Compound, Space group, System, Theory, Remark, Transition level ε(+/0) measured from the VBM [eV]
MgGe4Te5, R-3m, interstitial Li, ML-DD-RSH-CAM, further charges may be stable, 0.56
ZnBeGe2N4, "I-4, No. 82", Cu_Zn, ML-HSE06, further charges may be stable, 0.25
InGaP2, "I-42d, No. 122", Ga_i, ML-r2SCAN with HSE06 band edges, further charges may be stable, 1.94
C7H7ClCuNO, "P2_1/c, No. 14", V_O, ML-DD-RSH-CAM, further charges may be stable, 0.88